{"formula": "Na₃Zn₄NbS₈", "sg": "P4̄", "case": "(100)-oriented surface", "xc": "ML-DFT-r2SCAN", "surface energy [J/m²]": 0.4}
{"formula": "CoSn₄", "sg": "I4/mmm", "xc": "ML-DFT-r2SCAN", "shear modulus [GPa]": 38}
{"formula": "1L PtSe₂ in contact with Re(101̄0)", "xc": "ML-r²SCAN+rVV10", "unrelaxed work of separation [J/m²]": 3.5}
{"formula": "Ac₃Nb₂N₅S₂", "sg": "I4/mmm", "xc": "ML-r²SCAN+rVV10", "shear modulus [GPa]": 74}
{"formula": "Cs2PbCdO4", "sg": "I-4", "xc": "ML-GW (G0W0 from r²SCAN)", "predicted band gap [eV]": 2.7}
{"formula": "lanthanum metal (La)", "sg": "Im3̄m", "case": "Sn at infinite dilution", "xc": "ML-DFT-r2SCAN", "heat of solution from its element [eV]": -1.8}
{"formula": "Nb3V2N6", "sg": "P63/mcm", "case": "(11-21) surface", "xc": "ML-DFT-PBEsol", "work function [eV]": 4.0}
{"formula": "vanadia (V₂O₅)", "sg": "Pmmn", "case": "point defect Si_V", "xc": "ML-r²SCAN+rVV10 with HSE06 band edges", "remark": "further charges may be stable", "transition level above valence band (0/-1) [eV]": 2.0}